| formula | space group | system | method | remark | result |
|---|---|---|---|---|---|
| tetragonal ZrTiMn4O12 | No. 136 | - | ML-DFT (r2SCAN) | without LO-TO splitting | highest zone-center phonon frequency 804 cm⁻¹ |
| Au(111) bonded to orthorhombic perovskite-type CaSnO3(001) | - | - | ML-r2SCAN+rVV10 with HSE06 band edges | - | electron barrier 1.32 eV |
| monoclinic LiCaGaN2 | No. 14 | S_{N} | ML-r2SCAN with HSE06 band edges | further charges may be stable | transition level above valence band (+1/0) 3.33 eV |
| rhombohedral SrLaRh | No. 166 | - | ML-r2SCAN+rVV10 | - | bulk modulus 23.0 GPa |